Values estimated by a neural network for materials that may not exist (not simulated directly)

Crystal	Symmetry	Functional	Reflectance (λ = 450 nm) [%]
tetragonal Ca2ScAu2	No. 127	ML-r²SCAN	60.8